These calculated values have been blurred a little, so none is exact.

If approximate DFT-r2SCAN is used for Y migration by the vacancy mechanism in HfO2 (P21/c, monoclinic, on Hf's site, paired with a vacancy of Hf, charge -5) (remark: The guest and the vacancy have formal charges of one sign, so they may repel, and be kept together only by the definition), the resulting upper limit of the migration energy for three-dimensional diffusion is 4.6 eV.
The approximate DFT-r2SCAN functional places the upper limit of the migration energy for three-dimensional diffusion for Sn diffusing interstitially in hexagonal La2O3 (#164, net charge +4) at 2.41 eV.
As for Cu diffusing interstitially in rhombohedral TaLiO3 (#161, singly positive), the upper limit of the migration energy for three-dimensional diffusion with approximate DFT-r2SCAN comes out at about 1.3 eV.
System: vanadium diffusing interstitially in 4H-SiC (#186, net charge 0, unpaired electrons: 1) (remark: The lowest form's or the saddle's largest moves, in the smaller cell and then in HSE06, add up to over 0.8 Å, so HSE06's value is less sure); functional: approximate DFT-r2SCAN; upper limit of the migration energy for three-dimensional diffusion: about 3.29 eV.
The approximate DFT-r2SCAN upper limit of the migration energy for three-dimensional diffusion for V_{O}-mediated F_{O} diffusion in rhombohedral TaLiO3 (#161, singly positive) is 2.02 eV.
Property: upper limit of the migration energy for three-dimensional diffusion; system: C diffusing interstitially in θ-Al2O3 (#12, doubly negative); approximate DFT-r2SCAN value: 3.66 eV.
Using approximate DFT-r2SCAN, we find that the upper limit of the migration energy for three-dimensional diffusion for V_{Zn}-mediated Sc_{Zn} diffusion in wurtzite ZnO (#186, singly negative) is about 1.94 eV.
As for C diffusing interstitially in β-Ga2O3 (#12, net charge 0), the upper limit of the migration energy for three-dimensional diffusion with approximate DFT-r2SCAN comes out at 2.95 eV.
The upper limit of the migration energy for three-dimensional diffusion for Ga diffusing interstitially in wurtzite AlN (#186, singly positive), according to approximate DFT-r2SCAN, is 1.82 eV.
For the upper limit of the migration energy for three-dimensional diffusion of Co migration by the interstitial mechanism in La2O3 (P-3m1, hexagonal, charge 0, unpaired electrons: 1), approximate DFT-r2SCAN yields 0.25 eV.
For a system consisting of Fe diffusing interstitially in monoclinic ZrO2 (#14, triply positive, unpaired electrons: 3) (remark: If the spin changes on the way, to 5 unpaired electrons, the barrier in r2SCAN could be as low as 2.87 eV; If the spin changes on the way, to 5 unpaired electrons, the barrier in HSE06 could be as low as 2.59 eV), the approximate DFT-r2SCAN upper limit of the migration energy for three-dimensional diffusion is about 3.4 eV.
According to approximate DFT-r2SCAN, the upper limit of the migration energy for three-dimensional diffusion for Pt diffusing interstitially in α-quartz SiO2 (#154, net charge 0) equals about 0.84 eV.
The approximate DFT-r2SCAN upper limit of the migration energy for three-dimensional diffusion for V_{Ti}-mediated Y_{Ti} diffusion in anatase TiO2 (#141, net charge -5) (remark: The guest and the vacancy have formal charges of one sign, so they may repel, and be kept together only by the definition) is about 2.6 eV.
Entry for H migration by the interstitial mechanism in SiO2 (P3221, α-quartz, charge +1): approximate DFT-r2SCAN upper limit of the migration energy for three-dimensional diffusion = 0.5 eV.
Turning to Cu diffusing interstitially in ordered ferroelectric Hf0.5Zr0.5O2 (#7, doubly positive, unpaired electrons: 1), the approximate DFT-r2SCAN two-dimensional migration barrier ΔE_m in the (0 1 0) plane (upper limit) amounts to about 1.94 eV.
For reference, the approximate DFT-r2SCAN upper limit of the migration energy for three-dimensional diffusion for C diffusing interstitially in orthorhombic NiSi (#62) is 0.82 eV.
The approximate DFT-r2SCAN number for the upper limit of the migration energy for three-dimensional diffusion of Cr diffusing interstitially in θ-Al2O3 (#12, triply positive, unpaired electrons: 3) (remark: r2SCAN's barrier changed by +0.47 eV from the smaller supercell to the larger, so it may not be converged in the cell's size; In r2SCAN a form with the displaced host atom further from the guest, or the host further rearranged, lies up to 0.2 eV below the lowest compact form) is 2.16 eV.
